Surrogate-model predictions

{"formula": "4H-silicon carbide", "sg": "P63mc", "case": "vacancy-assisted diffusion of substitutional I on C sites, q = +1", "xc": "ML-estimated r2SCAN", "migration barrier [eV]": 5.06}
{"formula": "monoclinic hafnium oxide", "case": "complex of a Lu dopant on a Hf site and a P dopant on a Hf site", "xc": "ML-predicted HSE06", "complex binding energy (Lu_Hf^- + P_Hf^3- -> (Lu_Hf-P_Hf)^4-, energy released on pairing) [eV]": -0.38}